Q: What does ML-r2SCAN give for Sr$_{3}$MgRu$_{2}$O$_{9}$ (space group P2$_{1}$2$_{1}$2$_{1}$, no. 19)?
A: The low-frequency dielectric constant is 21.

Task: estimate the ML-r²SCAN+rVV10 result for a-Al$_{2}$O$_{3}$–Ta$_{2}$O$_{5}$–HfO$_{2}$ (34.9 mol% Al$_{2}$O$_{3}$, 23.8 mol% Ta$_{2}$O$_{5}$, 41.3 mol% HfO$_{2}$) (remark: a learned potential made the glass).
Answer: formation energy -3.3 eV/atom

Task: estimate the ML-r2SCAN result for Cs₂PrTbTe₄ (space group P2).
Answer: modulus of rigidity (G) 15 GPa

Task: estimate the ML-r²SCAN+rVV10 result for a-Sn$_{22}$C$_{78}$ (at.%, mass density 2.896 g cm⁻³) (remark: a learned potential made the glass).
Answer: formation energy 0.5 eV/atom